Zn3Zr/amorphous Al2O3 gate stack; ML-DFT (r2SCAN) (remark: a learned potential made the glass); unrelaxed W_sep 1.20 J m⁻²